Machine-learning estimates for known or invented materials

La3SiN [P4/mbm], (110) surface
functional: ML-RPBE
energy of adsorption of CH₃ (GGA-RPBE): 0.22 eV

orthorhombic GdScO₃ (001)/tetragonal AlInP₂ (100) [zincblende (110)] heterojunction
functional: ML-r²SCAN+rVV10 with HSE06 band edges
remark: 4f levels left out
band offset VBM(film) − VBM(substrate): -2.22 eV